Approximate values from a learned model for real and hypothetical materials

Compound  Space group  Case  Functional  Migration barrier [eV]
Ti3PtCa4O12  I4mm, no. 107  Ca vacancy diffusion, ion charge: 2, path: the easiest  ML-r2SCAN on a learned potential's paths  2.50
GeS  Pnma  S migration by the vacancy mechanism, charge: -2, path: the easiest  ML-r2SCAN+rVV10 on a learned potential's paths  0.72
MnB3  P-6m2, no. 187  interstitial B (B_i) diffusion, path: the easiest  ML-r2SCAN on a learned potential's paths  0.81
Sr3(BH4)3(BO3)  Cmc21  Sr migration by the vacancy mechanism, charge: 2, path: the easiest  ML-HSE06 on a learned potential's paths  1.43
ordered Mg0.5Zn0.5  Pmma, no. 51  interstitial Mg (Mg_i) diffusion, path: the easiest  ML-r2SCAN on a learned potential's paths  0.04
BaV2O6  C2/m  O migration by the vacancy mechanism, charge: -2, path: the easiest  ML-HSE06 on a learned potential's paths  0.27
NbTa3C  C2/m, no. 12  interstitial Ta (Ta_i) diffusion, path: the easiest  ML-r2SCAN on a learned potential's paths  0.52
Bi4CoMn4  C2/m, no. 12  interstitial Mn (Mn_i) diffusion, path: the easiest  ML-r2SCAN on a learned potential's paths  0.51
ordered Mg0.125Cd0.875Se  F-43m, no. 216  interstitial Mg (Mg_i) diffusion, ion charge: 2, path: the easiest  ML-r2SCAN+rVV10 on a learned potential's paths  0.89
CoFeRh2  I4/mmm, no. 139  Rh vacancy diffusion, path: the easiest  ML-r2SCAN on a learned potential's paths  1.82
barium oxide  Fm-3m, no. 225  Ba vacancy diffusion, ion charge: 2, path: the easiest  ML-HSE06 on a learned potential's paths  1.26
Mg3CaSO3  P3m1, no. 156  Mg vacancy diffusion, ion charge: 2, path: the easiest  ML-HSE06 on a learned potential's paths  1.17
Nb3Mg3N  Fd-3m  Mg migration by the vacancy mechanism, path: the easiest  ML-r2SCAN on a learned potential's paths  0.52
magnesium orthotellurate  R-3, no. 148  Mg vacancy diffusion, ion charge: 3, path: the easiest  ML-r2SCAN on a learned potential's paths  1.27
cadmium selenide  F-43m, no. 216  Cd vacancy diffusion, ion charge: 2, path: the easiest  ML-r2SCAN on a learned potential's paths  0.88
lanthanum vanadate  I4_1/amd, no. 141  interstitial La (La_i) diffusion, ion charge: 3, path: the easiest  ML-r2SCAN on a learned potential's paths  0.30
HfPt3O8  P2/m, no. 10  O vacancy diffusion, ion charge: -2, path: the easiest  ML-r2SCAN on a learned potential's paths  1.73
Sc2Ti2O7  Fd-3m, no. 227  interstitial Sc (Sc_i) diffusion, ion charge: 3, path: the easiest  ML-r2SCAN+U on a learned potential's paths  1.27
MgCa2S3  Pnma, no. 62  Mg vacancy diffusion, ion charge: 2, path: the easiest  ML-r2SCAN on a learned potential's paths  1.69
WCdSr2O6  P2_1/c, no. 14  interstitial Cd (Cd_i) diffusion, ion charge: 2, path: the easiest  ML-HSE06 on a learned potential's paths  0.32
SnSr2Ge2  P4/mbm, no. 127  Sr vacancy diffusion, path: the easiest  ML-r2SCAN on a learned potential's paths  1.05
Zr3Sm4O12  P-1, no. 2  Sm vacancy diffusion, ion charge: 3, path: the easiest  ML-r2SCAN on a learned potential's paths  2.83
Cr3In2N  P4132  In migration by the vacancy mechanism, path: the easiest  ML-r2SCAN on a learned potential's paths  0.55
Ba2GeO4  Fd-3m  Ba migration by the vacancy mechanism, charge: 2, path: the easiest  ML-HSE06 on a learned potential's paths  0.91
CdZn2TeSe2  Cmc2_1, no. 36  Zn vacancy diffusion, ion charge: 2, path: the easiest  ML-r2SCAN+rVV10 on a learned potential's paths  1.06
TiBe2O4  P4_322, no. 95  Be vacancy diffusion, ion charge: 2, path: the easiest  ML-r2SCAN on a learned potential's paths  0.92
Cu12Zn3Ga  P4/mmm  Zn migration by the vacancy mechanism, path: the easiest  ML-r2SCAN on a learned potential's paths  0.95
La3Si2O8Cl  C2/c  Cl migration by the interstitial mechanism, charge: -1, path: the easiest  ML-HSE06 on a learned potential's paths  0.15
Bi2SrO4  P4/ncc  O migration by the vacancy mechanism, charge: -2, path: the easiest  ML-r2SCAN on a learned potential's paths  0.51
Ti3Nb2Co3O14  R-3  Co migration by the interstitial mechanism, charge: 2, path: the easiest  ML-HSE06 on a learned potential's paths  1.59
tantalum digermanide  P6/mmm, no. 191  interstitial Ge (Ge_i) diffusion, path: the easiest  ML-r2SCAN on a learned potential's paths  0.22
Zn4LuGaO7  P63/mmc  Zn migration by the vacancy mechanism, charge: 2, path: the easiest  ML-r2SCAN on a learned potential's paths  1.15